compound  space group  functional  spectral reflectance R(λ) at 550 nm [%]
orthorhombic Sr5YSi6  Cmmm  ML-r2SCAN  40